Estimates for ideal, clean interfaces

{"compound": "trigonal ZrTe2(0001) on a tetragonal TaP(101) substrate", "method": "surrogate r2SCAN+rVV10", "work of separation [J/m²]": 0.59}
{"compound": "cubic AgBr(100) on a cubic CuI(100) substrate", "method": "surrogate r2SCAN+rVV10", "work of separation [J/m²]": 0.58}
{"compound": "cubic Nb(110) on an orthorhombic CsCuO(110) substrate", "method": "surrogate r2SCAN+rVV10", "remark": "this method failed a lab check: work of separation", "work of separation [J/m²]": 0.44}
{"compound": "orthorhombic TiB(101) on a hexagonal LaZn5(10-10) substrate", "method": "surrogate r2SCAN+rVV10", "work of separation [J/m²]": 3.21}